Within ML-r²SCAN, quasi-harmonic to first order, Cu₂Ge₄TaZr (P4mm) is found to have an average linear CTE at 300 K (r2SCAN) of 10.4 ×10⁻⁶ K⁻¹.

Within an ML model of a dielectric-dependent hybrid+SOC, a PbSnO₃/NaNbO₃ heterostructure, (001) orientation, at the in-plane lattice constant of PrScO₃ (remark: this method failed a lab check) is found to have a valence band discontinuity ΔEv (positive if higher in PbSnO₃) of 0.38 eV.

1L-PdSe₂ in contact with Ni(111) was studied in ML-r²SCAN+rVV10, where its work per unit area to rigidly separate the interface equals 2.60 J/m^2.

Within ML-r²SCAN+rVV10 with HSE06 band edges, the point defect V(Ce) in Ce₂O₇Y₂ (Fd-3m) (remark: further charges may be stable) is found to have a (+/0) charge transition level above the VBM of 1.44 eV.